Estimates, from a fitted model

For each compound: ML-estimated refraction index; ML-estimated heat of formation [eV/atom]; ML-estimated energy gap [eV]; ML-estimated Debye temperature [K]
NaLi3WO5 (sodium lithium tungsten oxide): 1.92 -2.33 4.0 447
Cd2H8S3Cl2O12: 1.60 -1.26 6.0 297
K5Ga3F14 (potassium gallium fluoride): 1.40 -3.08 8.5 303
NaEuW2O8 (sodium europium tungsten oxide): 1.99 -2.67 3.9 339
AsSbO: 3.33 -0.72 1.4 254
AgReO7H6: 1.80 -1.05 3.0 221
Co3AgSb3H2O12 (C2/c, monoclinic): 2.00 -1.39 2.4 417
CF3.8Cl0.2: 1.28 -1.75 10.9 189
Sr2Tl6Sn3Br22 (strontium thallium tin bromide): 1.99 -1.16 2.8 121
BaSiZn3P2Sb2: 3.73 -0.46 0.8 267
K2CdSO5: 1.59 -1.90 4.9 305
K3LiS2O8: 1.49 -2.13 7.9 364
Be0.3Mn0.7Te (beryllium manganese telluride): 2.93 -0.50 1.9 193
Sb2HgO6: 2.06 -1.37 2.7 323
KTm(TeO4)2: 1.83 -1.93 3.2 344
ZnSi2H2O6: 1.57 -2.34 6.5 473
Na4ClN: 1.88 -0.77 1.9 352
AgGaSe0.2S1.8: 2.44 -0.63 2.5 245
Re0.96C0.04H4NO4: 1.65 -1.01 4.3 261
LiNbRuO5 (lithium niobium ruthenium oxide): 2.60 -2.16 1.2 464
Al0.87Sc0.13N (aluminum scandium nitride) (P63mc, hexagonal): 2.17 -1.68 5.4 851
InFe3O6 (indium iron oxide): 2.41 -1.73 2.0 526
RbCdAs3O9: 1.68 -1.58 4.2 327
SeS2: 2.36 0.00 2.2 164
FeRhO3 (iron rhodium oxide): 3.34 -1.34 1.3 498
NaP3Hg2: 3.51 -0.20 1.2 192
Zn1.007Te0.945F0.0025Sb0.0466: 2.86 -0.58 2.0 223
Tm3Al5O12: 1.82 -3.68 6.6 636
Cs4Nb3Sn2I27 (cesium niobium tin iodide): 2.54 -0.78 1.1 98.9
TbSe3: 2.49 -1.33 0.9 206
FCl: 1.66 -0.50 3.7 167
KSc(SiO3)2: 1.67 -3.27 6.6 611